Estimated by a model fitted to DFT

## rhombohedral MgB9N(0001)/trigonal AlAsO4(0001) stack
ML-r2SCAN+rVV10 results
work of separation W_sep: 1.8 J m-2